Estimates, from a fitted model

For each compound: ML-estimated lattice constant c [Å]; ML-estimated volume per atom [Å³ per atom]; ML-estimated melting point [K]; ML-estimated thermal conductivity [W/(m K)]; ML-estimated modulus of compression [GPa]
AsHg3NiS4 [P6_3mc]: 9.25, 22.1, 812, 0.58, 39.9
Gd2O5S2Zr2 [I4/mmm]: 16.43, 16.11, 2277, 2.77, 128
AgAlSn [P-62m]: 5.38, 20.0, 771, 36.2, 72
HoSi2Zn [P6_3/mmc]: 9.96, 17.96, 1391, 23.6, 91
RhZn3 [I-4m2]: 8.44, 13.86, 1297, 40.7, 128
ErNi2P2Si [I4/mmm]: 7.48, 14.43, 1656, 15.2, 144
LiMo4S10Sc [P6_222]: 12.03, 18.45, 1573, 2.99, 86
ClCs3MoO4 [P4/nmm]: 8.58, 25.3, 1045, 0.87, 21.5
Cr2Cs3F9 [P6_3/mmc]: 9.04, 18.84, 1092, 1.11, 22.9
BaBi3Y5 [P6_3/mcm]: 8.16, 30.8, 1976, 1.19, 52
Pd1.4Rh0.6P [P-62m]: 3.856, 13.84, 1399, 15.3, 178
GdIO [P4/nmm]: 9.64, 24.5, 1757, 2.71, 37.8
Mg2NdPd9 [P6_3/mmc]: 15.02, 16.16, 1624, 33.2, 136
AsEu3O9W [P3]: 6.67, 13.04, 1661, 2.99, 128
Hf2GeGa [P63/mmc]: 10.20, 18.57, 1904, 15.4, 129
Li7Sn6F31 [R-3]: 12.65, 12.70, 834, 2.97, 20.7
Co4GePd3 [I4/mmm]: 6.41, 12.95, 1404, 37.5, 184
K2VCr2HO10 [P32]: 8.97, 14.98, 750, 1.39, 26.5
Al2.4CoGa5.6Ho2 [P4/mmm]: 9.51, 17.70, 1295, 26.3, 87
EuGa6Ni12 [R-3m]: 11.56, 12.94, 1396, 14.3, 148
Cr0.52Mo0.48B2 [P6/mmm]: 3.960, 8.14, 2403, 37.1, 257
As2Ba6Na2O17Ta2 [P-3m1]: 10.52, 15.00, 1822, 1.66, 89
Mg0.95Ni0.05S [P6_3mc]: 8.05, 18.08, 1851, 4.11, 71
Ge2Li4Ti [R-3m]: 16.72, 16.64, 1097, 2.07, 44.3